Estimated by a model fitted to DFT

Ni3B(010) [Pnma]/LaGa2(0001) [P6/mmm] stack | estimated r2SCAN+rVV10 | W_sep: 3.9 J m-2
Ti3Se4(10-10) [P6_3/m]/Ca3SnO(100) [Pm-3m] stack | estimated r2SCAN+rVV10 (remark: this method failed a lab check: work of separation) | W_sep: 1.2 J m-2
Pt2Si3(0001) [P6_3/mmc]/V3Sb(111) [Pm-3n] stack | estimated r2SCAN+rVV10 | W_sep: 4.1 J m-2
Cr2AlC(0001) [P6_3/mmc]/PbSe(110) [Fm-3m] stack | estimated r2SCAN+rVV10 (remark: this method failed a lab check: work of separation) | W_sep: 2.3 J m-2
Zr3Si(100) [P4_2/n]/Al(100) [Fm-3m] stack | estimated r2SCAN+rVV10 | W_sep: 3.2 J m-2
RuAl(110) coating on Sr-terminated SrMoO3(001) | estimated r2SCAN+rVV10 (remark: this method has passed no lab check, and failed one on pairs that react) | W_sep: 1.2 J m-2
Ni(001) coating on Mo2N(101) | estimated r2SCAN+rVV10 (remark: this method has passed no lab check, and failed one on pairs that react) | W_sep: 4 J m-2
P63/mmc TiSe(10-10) on Im-3m Nb(110) | estimated r2SCAN+rVV10 | W_sep: 2.6 J m-2
AgAlTe2(110) [I-42d]/ZnF2(101) [P4_2/mnm] stack | estimated r2SCAN+rVV10 | W_sep: 0.7 J m-2
Ta5B6(010) [Cmmm]/Ag3Sn(100) [Pmmn] stack | estimated r2SCAN+rVV10 | W_sep: 2.7 J m-2
Ti(0001) [P6_3/mmc]/PtP2(100) [Pa-3] stack | estimated r2SCAN+rVV10 (remark: this method failed a lab check: work of separation) | W_sep: 4.5 J m-2
RuO2(110) [P4_2/mnm]/Ge(100) [Fd-3m] stack | estimated r2SCAN+rVV10 (remark: this method failed a lab check: work of separation) | W_sep: 2.1 J m-2